Machine-learning estimates, not calculations

F-43m NdPdBi(100) on P21/m Zn3Mo2O9(10-2) by ML-estimated r2SCAN+rVV10 → ideal work of separation (W_sep) 1.19 J/m²
Fm-3m Co2MnSi(110) on P42/mnm ZnF2(110) by ML-estimated r2SCAN+rVV10 (remark: this method failed a lab check: work of separation) → ideal work of separation (W_sep) 0.75 J/m²